Learned estimates of DFT results for materials that may not exist (not calculations):

Calculations on Fr2Zn4Fe2Si4O15 in Imm2 (at 300 K) with ML-r²SCAN+U yield a lattice thermal conductivity without isotope scattering of 1.87 W/m-K.
With ML-r²SCAN, we obtain for Ga2Ge2O7 in C2/c, No. 15 (evaluated at temperature T = 300 K) a lattice thermal conductivity without isotope scattering of 7.0 W/m-K.
Calculations on PtSnS in P213 with ML-r²SCAN yield an isotopically pure average lattice thermal conductivity at 300 K (r2SCAN, BTE) of 14.7 W/m-K.
With ML-r²SCAN, we obtain for Bi2InO4F in P4/mmm, No. 123 (evaluated at temperature T = 300 K) a lattice thermal conductivity without isotope scattering of 5.0 W/m-K.
Calculations on Cs8AuIn8Ga3 in R-3c (temperature: 300) with ML-r²SCAN yield an isotopically pure average lattice thermal conductivity at 300 K (r2SCAN, BTE) of 0.240 W/m-K.
With ML-r²SCAN, we obtain for Ra2CdPoO6 in R3, No. 146 (evaluated at temperature T = 300 K) a lattice thermal conductivity without isotope scattering of 1.65 W/m-K.
With ML-r²SCAN, we obtain for BaTi4(AsO4)6 in R-3, No. 148 (temperature: 300) an isotopically pure average lattice thermal conductivity at 300 K (r2SCAN, BTE) of 1.45 W/m-K.
Calculations on Mg2ZnSe2S in Cmc21 with ML-r²SCAN yield an isotopically pure average lattice thermal conductivity at 300 K (r2SCAN, BTE) of 11.2 W/m-K.
Calculations on SrCa8Sb6 in R-3 with ML-r²SCAN yield an isotopically pure average lattice thermal conductivity at 300 K (r2SCAN, BTE) of 1.66 W/m-K.
Calculations on K3CeP2S8 in P21/c (at 300 K) with ML-r²SCAN+rVV10 yield a lattice thermal conductivity without isotope scattering of 0.55 W/m-K.
Calculations on ordered Sn0.75Ge0.25Se in R3m, No. 160 with ML-r²SCAN+rVV10 yield an isotopically pure average lattice thermal conductivity at 300 K (r2SCAN, BTE) of 1.59 W/m-K.
With ML-r²SCAN, we obtain for BaHoFe4O7 in P1, No. 1 (evaluated at temperature T = 300 K) a lattice thermal conductivity without isotope scattering of 1.84 W/m-K.
Calculations on LiSn2Bi3O9 in P-3c1, No. 165 with ML-r²SCAN yield an isotopically pure average lattice thermal conductivity at 300 K (r2SCAN, BTE) of 1.68 W/m-K.
Calculations on AlBi3O6 in Pca21, No. 29 (temperature: 300) with ML-r²SCAN yield an isotopically pure average lattice thermal conductivity at 300 K (r2SCAN, BTE) of 1.16 W/m-K.
With ML-r²SCAN+rVV10, we obtain for Ca6TeS5 in C2/m (at 300 K) a lattice thermal conductivity without isotope scattering of 6.8 W/m-K.
With ML-r²SCAN, we obtain for Cs2SnSi3As6 in C2/c, No. 15 (temperature: 300) an isotopically pure average lattice thermal conductivity at 300 K (r2SCAN, BTE) of 1.01 W/m-K.